Estimates, from a fitted model

# ML-estimated electron effective mass [m₀]; ML-estimated bulk modulus [gigapascals]; ML-estimated shear modulus [GPa]; ML-estimated high-frequency dielectric constant; ML-estimated elastic modulus [gigapascals]
Ga2AsRhSe2S5, 1.0, 30.9, 20.0, 7.1, 51
Cd1.15In1.7Pd0.015Sn0.135O4, 0.22, 158, 49.0, 4.1, 132
MgAgCl3, 0.43, 33.3, 12.6, 3.2, 32.7
K4CaMo3O12, 4.7, 34.9, 17.6, 3.0, 44.4
thallous triiodide, 0.40, 10.3, 5.8, 7.3, 15.2
Ce0.034ZrFe0.136Se2, 2.1, 47.1, 25.1, 11, 63
trirubidium phosphide, 0.18, 14.4, 5.3, 6.3, 14.0
LaGaZnO4 (space group #166), 0.39, 137, 54, 3.9, 145
Co2O3, 3.1, 236, 113, 8, 295
Li3CeAs2, 1.0, 49.9, 39.2, 11, 91
Tb3BiTeBr10, 0.9, 21.9, 9.8, 4.7, 25.1
Cs6La4Mg3O12, 0.68, 58, 27.4, 3.5, 72
YbAgTe2, 1.0, 48.1, 18.8, 11, 50
Cs2Mo3Te2O14, 2.3, 38.2, 19.2, 4.2, 51
Na2Zn3S3O10, 0.9, 41.1, 21.3, 2.7, 54
K3Ga15Te24PdS, 0.62, 24.9, 13.0, 7.8, 33.8
BaCe2Te4, 3.1, 39.2, 20.7, 8, 52
Li0.99InAg0.01Se2, 0.25, 35.9, 14.7, 5.2, 37.8
KLuTe2, 0.48, 31.1, 19.1, 6.0, 47.1
RbBiF4, 1.4, 37.0, 19.1, 2.7, 48.0
SbTeN, 0.18, 39.0, 22.8, 14, 55
bismuth selenide chloride, 0.38, 30.0, 12.7, 9, 32.3
Cd1.35Cu0.1In1.1Sn0.45O4, 0.21, 162, 52, 4.1, 141
Cd1.45Zr0.045Sc1.1Sn0.405O4, 0.36, 162, 61, 4.2, 160